Estimates for ideal, clean interfaces

1. Hf-terminated SrHfO3(010)/Mo(110) interface: estimated r2SCAN+rVV10 (remark: this method failed a lab check: a work of adhesion's change between two substrates) W_sep 1.8 J m⁻²
2. TiAl-terminated Ti3AlN(111)/Co(0001) interface: estimated r2SCAN+rVV10 (remark: this method has passed no lab check, and failed one on pairs that react) W_sep 4.8 J m⁻²
3. Fe3O4(100) with a VN(100) overlayer: estimated r2SCAN+rVV10 W_sep 3 J m⁻²
4. NaTlO2(10-14) with a Mo2N(001) overlayer: estimated r2SCAN+rVV10 (remark: this method failed a lab check: work of separation) W_sep 2.6 J m⁻²
5. Pb(111) with a Ru5Si3(010) overlayer: estimated r2SCAN+rVV10 W_sep 2.1 J m⁻²
6. cubic PbTiO3(100) with an YB2(11-20) overlayer: estimated r2SCAN+rVV10 (remark: this method failed a lab check: work of separation) W_sep 2.7 J m⁻²
7. Mg2Sn(111) with a BaTiF6(11-20) overlayer: estimated r2SCAN+rVV10 W_sep 0.6 J m⁻²
8. RbGeI3(100) with a Ba2CaWO6(110) overlayer: estimated r2SCAN+rVV10 W_sep 0.9 J m⁻²
9. MgAl2Se4(0001) with an α-W(110) overlayer: estimated r2SCAN+rVV10 (remark: this method failed a lab check: work of separation) W_sep 0.7 J m⁻²
10. Ag(110) with a TaNi2(001) overlayer: estimated r2SCAN+rVV10 W_sep 2.9 J m⁻²
11. Pnma Ca2Si(011) on Pnma TlAgTe(100): estimated r2SCAN+rVV10 W_sep 1.4 J m⁻²
12. NiB(110) with a BaAg5(11-21) overlayer: estimated r2SCAN+rVV10 W_sep 2.2 J m⁻²
13. SrF2(111) with a Sc2O2S(0001) overlayer: estimated r2SCAN+rVV10 W_sep 0.5 J m⁻²
14. zinc blende-structured BN(110)/Ce(111) interface: estimated r2SCAN+rVV10 (remark: this method failed its lab check) W_sep 2 J m⁻²
15. ZnGa2Se4(100) with a Mg(0001) overlayer: estimated r2SCAN+rVV10 (remark: this method failed a lab check: work of separation) W_sep 0.7 J m⁻²
16. Pt(111) with a Ga(111) overlayer: estimated r2SCAN+rVV10 W_sep 3.7 J m⁻²
17. Fm-3m Li2Se(111) on P63/mmc AgCoO2(0001): estimated r2SCAN+rVV10 W_sep 1.7 J m⁻²
18. PbS(111) with a rhombohedral GeTe(11-20) overlayer: estimated r2SCAN+rVV10 W_sep 0.3 J m⁻²
19. hexagonal MoS2(0001) with a SnO2(101) overlayer: estimated r2SCAN+rVV10 W_sep 0.4 J m⁻²
20. YRh2(110) with an IrGe4(0001) overlayer: estimated r2SCAN+rVV10 W_sep 3.5 J m⁻²
21. Nd2O3(0001) with a rhombohedral CuAlO2(11-20) overlayer: estimated r2SCAN+rVV10 W_sep 1.5 J m⁻²
22. P63/mmc Ti(0001) on Fm-3m BaTe(100): estimated r2SCAN+rVV10 (remark: this method failed a lab check: work of separation) W_sep 1.2 J m⁻²
23. Co2B(211) with a Fe2B(211) overlayer: estimated r2SCAN+rVV10 W_sep 5.2 J m⁻²
24. TmMg(110) with a FeNi(001) overlayer: estimated r2SCAN+rVV10 W_sep 3.1 J m⁻²
25. Pnma ZrGe(001) on R-3m HgIn(01-12): estimated r2SCAN+rVV10 W_sep 1.5 J m⁻²
26. Pt(001) on Mo2C(110) (ζ-Fe2N structure): estimated r2SCAN+rVV10 (remark: this method has passed no lab check, and failed one on pairs that react) W_sep 4.7 J m⁻²
27. Ti2AlC(0001) with a Mo2B(001) overlayer: estimated r2SCAN+rVV10 W_sep 5 J m⁻²
28. K2PdCl4(100) with a ZrTe(10-11) overlayer: estimated r2SCAN+rVV10 (remark: this method failed a lab check: work of separation) W_sep 1.1 J m⁻²
29. Pt3Ge(101) with a Zr2InN(0001) overlayer: estimated r2SCAN+rVV10 W_sep 5.1 J m⁻²
30. TiGa3(112) with a ZrSi2(001) overlayer: estimated r2SCAN+rVV10 W_sep 2.4 J m⁻²
31. Cu3NbS4(110) with a Ti3AlC2(0001) overlayer: estimated r2SCAN+rVV10 (remark: this method failed a lab check: work of separation) W_sep 2.5 J m⁻²
32. Er(0001) with an YGa2(10-11) overlayer: estimated r2SCAN+rVV10 W_sep 2.5 J m⁻²